MoO6TeZn (#18), aluminum substitutional on zinc (Al_Zn) | ML-r2SCAN+rVV10 with HSE06 band edges (remark: further charges may be stable) | donor level (+/0) above Ev: 3.34 eV
neodymium magnesium titanate (Nd2MgTiO6) (#14), oxygen-site vacancy (V_O) | ML-DD-RSH-CAM (remark: further charges may be stable; 4f levels left out) | donor level (+/0) above Ev: 4.75 eV
La4O7Se3Si2 (#141), zirconium substitutional on lanthanum (Zr_La) | ML-r2SCAN with HSE06 band edges (remark: further charges may be stable) | donor level (+/0) above Ev: 2.17 eV
Ca5Si2N6 (P212121), interstitial N | ML-DFT-HSE06 (remark: further charges may be stable) | donor level (+/0) above Ev: 0.92 eV
Sr2ScGaO5 (Ima2), Na on Sr's site | ML-r2SCAN with HSE06 band edges (remark: further charges may be stable) | donor level (+/0) above Ev: 0.22 eV
AgNbRb2S4 (#70), tungsten substitutional on niobium (W_Nb) | ML-r2SCAN+rVV10 with HSE06 band edges (remark: further charges may be stable) | donor level (+/0) above Ev: 1.84 eV
olivine-type Ca2Se4Si, bromine substitutional on selenium (Br_Se) | ML-r2SCAN+rVV10 with HSE06 band edges (remark: further charges may be stable) | donor level (+/0) above Ev: 2.31 eV
Ba2Bi2O5 (#11), oxygen-site vacancy (V_O) | ML-DFT-HSE06 (remark: further charges may be stable) | donor level (+/0) above Ev: 1.95 eV
LuS2Tl (#166), lutetium on the thallium site (Lu_Tl) | ML-DFT-HSE06 (remark: further charges may be stable) | donor level (+/0) above Ev: 1.76 eV
RhNbO4 (P21212), interstitial Nb | ML-r2SCAN with HSE06 band edges (remark: further charges may be stable) | donor level (+/0) above Ev: 2.11 eV
KBiS2 (P32), interstitial K | ML-r2SCAN+rVV10 with HSE06 band edges (remark: further charges may be stable) | donor level (+/0) above Ev: 1.99 eV
NiSi64 (#166), nickel-site vacancy (V_Ni) | ML-DD-RSH-CAM (remark: further charges may be stable) | donor level (+/0) above Ev: 0.13 eV
Mg5Te4S (Immm), V on Mg's site | ML-DFT-HSE06 (remark: further charges may be stable) | donor level (+/0) above Ev: 0.11 eV
dibarium silicate (Ba2SiO4) (#62), arsenic substitutional on silicon (As_Si) | ML-DFT-HSE06 (remark: further charges may be stable) | donor level (+/0) above Ev: 4.22 eV
BBaFO3Zn (#174), beryllium substitutional on boron (Be_B) | ML-DFT-HSE06 (remark: further charges may be stable) | donor level (+/0) above Ev: 0.60 eV
Cu3O5V (#58), carbon substitutional on oxygen (C_O) | ML-r2SCAN with HSE06 band edges (remark: further charges may be stable) | donor level (+/0) above Ev: 0.73 eV
Bi2OS2 (#72), fluorine substitutional on sulfur (F_S) | ML-r2SCAN with HSE06 band edges (remark: further charges may be stable) | donor level (+/0) above Ev: 1.63 eV
Cu3NbS2Se2 (#35), tungsten substitutional on niobium (W_Nb) | ML-r2SCAN with HSE06 band edges (remark: further charges may be stable) | donor level (+/0) above Ev: 1.58 eV
gallium(III) antimonide (GaSb) (#186), gallium self-interstitial (Ga_i) | ML-DFT-HSE06 (remark: further charges may be stable) | donor level (+/0) above Ev: 0.75 eV
Cd2STe (#160), tellurium on the cadmium site (Te_Cd) | ML-DFT-HSE06 (remark: further charges may be stable) | donor level (+/0) above Ev: 0.33 eV
CdMg4S5 (#119), chromium substitutional on magnesium (Cr_Mg) | ML-DFT-HSE06 (remark: further charges may be stable) | donor level (+/0) above Ev: 1.23 eV
NaErO2 (C2/c), Cr on Er's site | ML-DFT-HSE06 (remark: further charges may be stable; 4f levels left out) | donor level (+/0) above Ev: 1.33 eV
Sb4Si3 (#215), tellurium substitutional on antimony (Te_Sb) | ML-r2SCAN with HSE06 band edges (remark: further charges may be stable) | donor level (+/0) above Ev: 0.52 eV
BiSe3Y (#11), tellurium substitutional on bismuth (Te_Bi) | ML-DD-RSH-CAM (remark: further charges may be stable) | donor level (+/0) above Ev: 1.21 eV
BiSbO4 (C2/c), Sn on Bi's site | ML-DFT-HSE06 (remark: further charges may be stable) | donor level (+/0) above Ev: 1.69 eV
CCaO2 (#166), calcium self-interstitial (Ca_i) | ML-DFT-HSE06 (remark: further charges may be stable) | donor level (+/0) above Ev: 3.77 eV
O9Ta2V4 (#158), fluorine substitutional on oxygen (F_O) | ML-DFT-HSE06 (remark: further charges may be stable) | donor level (+/0) above Ev: 1.56 eV
Ag2HgS2SiTe2 (#5), gadolinium substitutional on silver (Gd_Ag) | ML-DFT-HSE06 (remark: further charges may be stable; 4f levels left out) | donor level (+/0) above Ev: 1.15 eV
BLi3Se3 (#62), magnesium substitutional on lithium (Mg_Li) | ML-DFT-HSE06 (remark: further charges may be stable) | donor level (+/0) above Ev: 2.78 eV
dibarium trisilicate (Ba2Si3O8) (#4), fluorine substitutional on oxygen (F_O) | ML-r2SCAN with HSE06 band edges (remark: further charges may be stable) | donor level (+/0) above Ev: 4.86 eV
In2S2Se2Zn (#1), vanadium substitutional on zinc | ML-r2SCAN+rVV10 with HSE06 band edges (remark: further charges may be stable) | donor level (+/0) above Ev: 1.58 eV
Ag2PmSe6Sn2Y (#15), interstitial zinc (Zn_i) | ML-DFT-HSE06 (remark: further charges may be stable; 4f levels left out) | donor level (+/0) above Ev: 0.94 eV